{"compound": "ZrGd5C5", "space_group": "P-3m1", "method": "ML-r²SCAN", "bulk modulus [GPa]": 100}
{"compound": "Fe13Cu2Si4", "space_group": "Cmmm", "system": "(010) surface", "method": "ML-r²SCAN", "surface energy per unit area [J/m2]": 2.05}
{"compound": "Y12GaNi7GeB7", "space_group": "Pmmm", "method": "ML-r²SCAN", "estimated energy band gap [eV]": 0.00}
{"compound": "In (101) contact to ML α-In2Se3 (octahedral In down)", "method": "ML-r2SCAN+rVV10 with HSE06 band edges", "remark": "this method failed a lab check", "electron Schottky barrier [eV]": -0.55}